Q: What does ML-r2SCAN+rVV10 give for C2H3Li2O5P (space group P21/c) (at 300 K)?
A: The percentage contribution of tunneling to thermal conductivity is 27.

Task: estimate the ML-r2SCAN+U result for olivine cobalt(III) phosphate.
Answer: largest local moment 3.1 Bohr magnetons

Task: estimate the ML-r²SCAN result for Mo6Si4Zr (space group P-6m2).
Answer: longitudinal acoustic velocity 6.9 km s⁻¹

Q: What does ML-r²SCAN give for RuIr5C4 (space group C2/m)?
A: The ε1 at 633 nm is -3.

Q: What does ML-r2SCAN + SOC give for Br4K2LiNa (space group P2/m)?
A: The SOC-induced spin-splitting parameter α (conduction band) is 0.000 eV Å.

Q: What does ML-r²SCAN give for CMn3Sc(111) (space group Pm-3m)?
A: The mean in-plane tensile surface stress is 0.7 N/m.

Task: estimate the ML-r²SCAN result for Sc6Ag2Te4As9S12 (space group R3m).
Answer: volume per atom 24 Å^3/atom

Task: estimate the ML-r²SCAN result for IrNV2 (space group R-3m).
Answer: resistivity–mean free path product along the best axis 6.4 ×10⁻¹⁶ Ω m²

Task: estimate the ML-r²SCAN result for CoIrZn6 (space group P4/mmm).
Answer: visible transmittance T_vis at a film thickness of 10 nm 23 %

Q: What does ML-r²SCAN give for CuLiO9P3 (space group P-1)?
A: The zero-point energy is 97 meV/atom.

Task: estimate the ML-r²SCAN result for YIrCuSi2 (space group I-4m2).
Answer: ρλ along the worst axis 16 ×10⁻¹⁶ Ω m²

Q: What does ML-r²SCAN give for AsNiTe (space group Pmn21)?
A: The stiffness coefficient c11 is 154 GPa.